ML-DFT (r2SCAN) gives Y2BaSe4 (space group Cmcm) a widest phonon gap of 0 cm-1.
ML-r2SCAN+rVV10 predicts that tetraphosphorus triselenide (P4Se3) (space group Pnma) has a widest phonon gap of 76 cm-1.